Estimates for ideal, clean interfaces

Ni(001) on top of Sr-terminated cubic perovskite-structured SrVO₃(001); ML-estimated r2SCAN+rVV10 (remark: this method has passed no lab check, and failed one on pairs that react); separation work: 1.38 J/m²
Ta₅B₆(010) (Cmmm) on a Nb₅B₆(010) (Cmmm) substrate; ML-estimated r2SCAN+rVV10; ideal work of separation (W_sep): 6.43 J/m²
V₂C(111) (Pbcn) on a ThIr₅(11-21) (P6/mmm) substrate; ML-estimated r2SCAN+rVV10; ideal work of separation (W_sep): 4.95 J/m²
I4/mmm MoSi2(001) on P63/mmc Ti3Al(10-10); ML-estimated r2SCAN+rVV10; ideal work of separation (W_sep): 4.23 J/m²